Estimates, from a fitted model

ML-estimated Debye temperature [kelvins]
PSbSe, 211
NHg$_{3}$, 103
Ba2Zr4O (Fd-3m), 201
SnB$_{3.8}$As$_{0.2}$S$_{7}$, 298
antimony pentaselenide, 166
Al2(CoSi)3, 585
CePbAu, 182
LaZrSi$_{1.84}$Ga$_{0.16}$, 382
Sc$_{3}$Pd$_{4}$Rh$_{6}$Au, 323
MoB$_{2}$C, 841
Ge$_{2}$Ru, 444
CaGa$_{2}$Ag, 288
Ti$_{2}$C$_{0.75}$SB$_{0.25}$, 694
NdCdAsO, 282
SrPdAs$_{3}$, 252
hexagonal YbInPb (P6$_{3}$mc), 154